crystal	symmetry	case	theory	remark	result
Zr4N5(001) surface	P21/m, No. 11	-	ML-r²SCAN	-	work function Φ 3.8 eV
silicon arsenide	R-3m, No. 166	-	ML-r²SCAN	-	predicted band gap 0.7 eV
Cd2SnGeP4	I-4, No. 82	silicon substitutional on cadmium	ML-HSE	further charges may be stable	donor level (+/0) above E_v 1.3 eV
Ra3Al2O6	I4/mmm, No. 139	-	ML-r²SCAN	-	low-frequency dielectric constant 17
Mg2SiO4	Pbam	-	ML-HSE	-	ion-clamped dielectric constant 3.0
Sr2PdO4(111) surface	Fddd, No. 70	from the bulk band edges	ML-r²SCAN	-	ionization potential 3.3 eV
KNa3Ga4Te8	Cc, No. 9	-	ML-r2SCAN+rVV10	-	m_h* 0.9 m₀
amorphous Ge–As–Sb–Te (12 at.% Ge, 16 at.% As, 50 at.% Sb and 22 at.% Te)	-	-	ML-r2SCAN+rVV10	a learned potential made the glass	modulus of elasticity in tension 30 GPa
I4/mmm SnF4(001) on P-3m1 MgI2(0001)	-	-	ML-r2SCAN+rVV10	this method failed a lab check	ideal work of separation (W_sep) 0.1 J/m2
amorphous Si-La-B-O-N (cation ratio Si:La:B = 69:17:14, N/(N+O) = 0.08)	-	-	ML-r²SCAN	a learned potential made the glass	ε(0) 7.1
Ti5W2C5	I4/mmm	-	ML-r²SCAN	-	bulk elastic modulus 253 GPa
CsZn3I7	P3m1, No. 156	tellurium substitutional on iodine	an ML model of the study of a defect (r2SCAN+rVV10, against HSE06's band edges, with one trapped carrier's self-interaction removed)	further charges may be stable	ΔH_f of the defect at E_F = E_VBM + E_g/2 in its most favorable growth limit 0.6 eV
Zr4Al2C5(01-11) surface	P-3m1, No. 164	-	an ML model of the study of adsorption in HSE06+D4 (starting from r2SCAN's structures)	-	HSE06+D4 adsorption energy of hydrogen -1.1 eV
aluminum telluride(010) surface	Imm2, No. 44	-	ML-r²SCAN	-	ionization potential 5.5 eV
ScSnS3	P21/c	(10-2) surface	ML-r²SCAN	-	ionization potential 5.7 eV
Gd8TaNb7S32	C2	-	ML-r²SCAN	-	bulk elastic modulus 59 GPa
GdBi3O6	P321, No. 150	-	ML-HSE	-	ion-clamped dielectric constant 5.0
Cd0.625Zn0.375Se/Ga0.375In0.625As on InP(001)	-	-	ML-HSE06+SOC	this method failed a lab check	valence-band offset (first layer minus the second layer) -0.8 eV
Ca4Se3Te	P2/c	-	ML-r2SCAN+rVV10	without LO-TO splitting	highest phonon wavenumber at q = 0 (without LO–TO splitting) 239 cm⁻¹
monolayer PdSe2 on Ti3C2Cl2	-	-	ML-r2SCAN+rVV10 with HSE06 band edges	this method failed a lab check	n-SBH 0.9 eV
CrSBr(001) [Pmmn] deposited on Ce2N2Se(01-11) [P-3m1]	-	-	ML-r2SCAN+rVV10	this method failed a lab check	ideal work of separation (W_sep) 0.3 J/m2
Co2Rh4Au3	C2/m, No. 12	-	ML-r²SCAN	-	heat of formation 0.1 eV atom⁻¹
amorphous CaSiAlOx (Ca:Si:Al = 55:30:15)	-	-	ML-r2SCAN+rVV10	a learned potential made the glass	ΔE_f -3.3 eV atom⁻¹
CaBiO(CO3)F(101) surface	Pcca, No. 54	-	ML-r²SCAN	-	ionization potential 6.2 eV
Al0.5Ga0.5As0.9375P0.0625/In0.875Ga0.125As0.5P0.5 on GaAs(001)	-	-	ML-HSE06+SOC	this method failed a lab check	valence-band offset (first layer minus the second layer) -0.3 eV
1L Sb2Te3 on a PdTe2 electrode	-	-	ML-r2SCAN+rVV10 with HSE06 band edges	this method failed a lab check	n-SBH 0.1 eV
copper germanium sulfide	Imm2, No. 44	-	ML-GGA-PBEsol	-	room-temperature resistivity 63 uOhm cm
Ti2NiAl	I4/mmm, No. 139	-	ML-r²SCAN	-	room-temperature resistivity 56 uOhm cm
BaMnSeO6	P312	(0001) surface, from the bulk band edges	ML-HSE	-	ionization potential 4.3 eV
SrS(100) [Fm-3m]/WSe2(0001) [P63/mmc] heterojunction	-	-	ML-r2SCAN+rVV10 with HSE06 band edges	-	valence-band offset (film minus the substrate) -0.2 eV
Ta3Ag/amorphous HfSiO4 interface	-	-	ML-r²SCAN	a learned potential made the glass	ideal work of separation with unrelaxed surfaces 1.1 J/m2
La21Tb3In2Ag10	Immm, No. 71	-	ML-r²SCAN	-	free-carrier plasma frequency 1.6 eV